Rough figures, taken from calculations and perturbed at random

Crystal & Case & Method & Remark & Thermodynamic +2/+1 level above the valence band [eV] \\
\hline
polar orthorhombic HfO2 & complex of a magnesium atom occupying a hafnium site and a Ta_Hf substitution & approximate HSE06 & the host may rearrange around Mg_Hf–Ta_Hf(+2); the host may rearrange around Mg_Hf–Ta_Hf(+1); a lower state of Mg_Hf–Ta_Hf(+2) may be missing & 0.52 \\